neodymium scandium oxide NdSc3O6 (space group Ia-3, no. 206), neutral Sc vacancy, Sc-rich by ML-r²SCAN → formation energy 13.16 eV
potassium nickel tin selenide K2NiSnSe4 (space group I4/mcm, no. 140), neutral Se vacancy, Se-rich by ML-r²SCAN → formation energy 1.74 eV